formula  space group  functional  first (lowest) plasmon energy [eV]
tetragonal LaGaSb₂  No. 129  ML-r²SCAN  14.0
Ti6C3O2P  C2/m  ML-r²SCAN  17.0
trigonal Sc₃CeO₂  No. 164  ML-r²SCAN  11.1
cubic Ga₃MgN  No. 221  ML-r²SCAN  14.0
rhombohedral Ir₃Fe₈Al  No. 160  ML-r²SCAN  20.7
tetragonal Pd₃Au₄Bi  No. 139  ML-r²SCAN  15.2
orthorhombic HfFe₄Ge  No. 43  ML-r²SCAN  18.3
hexagonal BaZr₂Zn₆  No. 191  ML-r²SCAN  12.9
orthorhombic Y₃ScZn₂Si₃Ge  No. 46  ML-r²SCAN  15.3
Ca2ZnBi  P4/mmm  ML-r2SCAN+rVV10  11.6
tetragonal Ta₃MnCa₂  No. 123  ML-r²SCAN  14.1
tetragonal MgMn₄P₆  No. 121  ML-r²SCAN  20.2
trigonal Zr₄CP₂Se  No. 164  ML-r²SCAN  19.8
orthorhombic SrMnGe₂  No. 63  ML-r²SCAN  13.8
GaFe3Co2CuSi2  P4mm  ML-r²SCAN  19.5
TiTa8Si3  P3m1  ML-r²SCAN  21.1
Pd3Au2Ag  P-3m1  ML-r²SCAN  22.3
orthorhombic Ca₄Pt₃Ag  No. 25  ML-r²SCAN  7.7
orthorhombic SrSi₃IrRh₃  No. 69  ML-r²SCAN  17.9
monoclinic AgIn₂Ni₆  No. 15  ML-r²SCAN  12.0
tetragonal CaCu₂Zn₂  No. 139  ML-r²SCAN  11.3
tetragonal Nd₆Y₂Mg₄Ge₃P₉  No. 99  ML-r²SCAN  15.9
Sr6Hf3CrCo7Cu3Ag2  R3m  ML-r²SCAN  10.4
orthorhombic Ba₂FeCo₂Ni₂Pb₂N  No. 47  ML-r²SCAN  11.6
triclinic La₄CdGeAu₄  No. 1  ML-r²SCAN  11.6
orthorhombic Y₅Bi₂Sb₂  No. 64  ML-r2SCAN+rVV10  14.8
monoclinic TiRuAlFe  No. 12  ML-r²SCAN  18.8
orthorhombic MgRhSi₃  No. 65  ML-r²SCAN  18.8
tetragonal ThMn₂Ge₂  No. 139  ML-r²SCAN  16.0
orthorhombic Sr₆Al₈Ni₁₅Pd₂₁  No. 47  ML-r²SCAN  11.0
monoclinic S₃GaBi₂  No. 12  ML-r2SCAN+rVV10  15.2
orthorhombic Tb₈Al₂In  No. 44  ML-r²SCAN  12.5